Estimated by a model fitted to DFT

- P6₃/mmc Hf(101̄1) grown on I4/mmm In(101): ML-estimated r2SCAN+rVV10 work of separation W_sep 2.82 J/m²